Machine-learning estimates, not calculations

compound, method, remark, work of separation [J/m²]
P21/m MoTe2(001) on Pm-3m LaPb3(111), surrogate r2SCAN+rVV10, -, 0.61
tetragonal TbPO4(100) with a cubic AuZn(110) overlayer, surrogate r2SCAN+rVV10, this method failed a lab check: work of separation, 0.71
Fd-3m NdPt2(100) on Pm-3m ErMg(100), surrogate r2SCAN+rVV10, -, 3.67
Fm-3m ThSe(100) on Fm-3m SrTe(100), surrogate r2SCAN+rVV10, this method failed a lab check: work of separation, 0.4
CuAu(101)/LiCl(001) stack, surrogate r2SCAN+rVV10, this method failed a lab check: a work of adhesion's change between two substrates, 0.4
cubic CsCl(100) with a tetragonal Ba2CaWO6(110) overlayer, surrogate r2SCAN+rVV10, -, 0.49
orthorhombic IrSi(011) with a hexagonal Ti2InN(0001) overlayer, surrogate r2SCAN+rVV10, -, 4.79
orthorhombic Li2PdO2(011) with a hexagonal InN(10-10) overlayer, surrogate r2SCAN+rVV10, -, 0.98
tetragonal WSi2(001) with a hexagonal Ru2B3(10-12) overlayer, surrogate r2SCAN+rVV10, -, 3.84
Cu3Au(111)/TiSi(110) stack, surrogate r2SCAN+rVV10, "this method has passed no lab check, and failed one on pairs that react", 2.84
tetragonal Ta2B(101) with a monoclinic TaSb2(10-1) overlayer, surrogate r2SCAN+rVV10, -, 2.47
cubic YNi2(110) with a hexagonal WC(11-20) overlayer, surrogate r2SCAN+rVV10, -, 4.35
Cu(001)/Ta-terminated ε-TaN-structured TaN(0001) stack, surrogate r2SCAN+rVV10, "this method has passed no lab check, and failed one on pairs that react", 4.69
monoclinic In2Ge2O7(010) with a tetragonal Pt2Si(101) overlayer, surrogate r2SCAN+rVV10, this method failed a lab check: work of separation, 1.39
trigonal SrMg2As2(0001) with an orthorhombic MgB4(100) overlayer, surrogate r2SCAN+rVV10, -, 1.17
tetragonal Nb4N5(001) with a cubic Na(100) overlayer, surrogate r2SCAN+rVV10, -, 0.93
cubic NiAl(110) with an orthorhombic CaAg(001) overlayer, surrogate r2SCAN+rVV10, -, 1.97
cubic Li3NbO4(110) with a cubic CoSi(110) overlayer, surrogate r2SCAN+rVV10, this method failed a lab check: work of separation, 1.16
orthorhombic Ba2ZnSb2(010) with a cubic LaNi2(100) overlayer, surrogate r2SCAN+rVV10, this method failed a lab check: work of separation, 1.43
SiO2(100) [I-42d] with a hexagonal Ti(10-11) overlayer, surrogate r2SCAN+rVV10, this method failed a lab check: work of separation, 3.13
cubic BaF2(111) with a hexagonal NdGa2(0001) overlayer, surrogate r2SCAN+rVV10, this method failed a lab check: work of separation, 1.04
tetragonal TiAl3(112) with a cubic HfIr3(110) overlayer, surrogate r2SCAN+rVV10, -, 5.01
P4/mmm BaNb4O6(100) on Fm-3m Ir(100), surrogate r2SCAN+rVV10, -, 4.47
cubic AgCl(100) with a cubic Cu(100) overlayer, surrogate r2SCAN+rVV10, this method failed a lab check: work of separation, 1.27